Surrogate-model predictions

We ran ML-predicted HSE06 on Cl replacing a S atom paired with a La_Zn substitution in zinc-blende ZnS [F-43m] and found that its binding energy associated with Cl_S(+1) + La_Zn(+1) → Cl_S–La_Zn(+2) is -0.32 eV.
We ran estimated r2SCAN on Ta(Ca) diffusing via V(Ca) with charge +1 in fluorite CaF2 and found that its diffusion barrier is 2.7 eV.
When a Te_O substitution beside lanthanum at an aluminum site in α-Al2O3 is calculated with estimated HSE06 (remark: shallow levels aren't counted), the +1/0 ionization level above the VBM is 2.48 eV.
When Sn on the In sublattice as a nearest neighbour of an extra N atom between lattice sites in zinc-blende InP is calculated with surrogate HSE06 (remark: shallow levels aren't counted), the ε(+1/0) referenced to the valence band edge is 0.43 eV.
We ran ML-HSE06 on the 1NN complex of Br occupying one O site with C substituting for O in hexagonal La2O3 (remark: shallow levels aren't counted) and found that its +5/+3 charge-state transition energy above the VBM is 2.72 eV.
We ran ML-predicted r2SCAN on Pd_int with charge +3 in HfO2 (polar orthorhombic) and found that its rate-limiting migration barrier is 2.94 eV.
When an extra N atom between lattice sites directly beside substitutional Ge on the Zr site in zircon, ZrSiO4 is calculated with surrogate HSE06, the binding energy of the -3 complex is -0.08 eV.
We ran ML-estimated HSE06 on a nearest-neighbor pair of an extra, interstitial O atom and Co at a Si site in silicon and found that its energy released by the reaction Co_Si(+1) + O_i(0) → Co_Si–O_i(+1) is 0.44 eV.